formula, symmetry, functional, formation energy [eV per atom]
monoclinic Sr3CeTi2O9, #12, ML-HSE06, -3.28
Rb2PaF6, P42/mnm, ML-r²SCAN, -3.63